Estimated by a model fitted to DFT

compound	symmetry	case	theory	remark	result
monoclinic HfO<sub>2</sub>	-	substitutional strontium on the hafnium site complexed with substitutional barium on the hafnium site (Sr<sub>Hf</sub>–Ba<sub>Hf</sub>)	ML-predicted HSE	shallow levels aren't counted	(2-/4-) charge transition level below the CBM 3.42 eV
α-Al<sub>2</sub>O<sub>3</sub>	R-3c	substitutional strontium on the aluminum site complexed with substitutional lithium on the aluminum site (Sr<sub>Al</sub>–Li<sub>Al</sub>)	ML-estimated HSE	shallow levels aren't counted	(0/-) charge transition level below the CBM 6.56 eV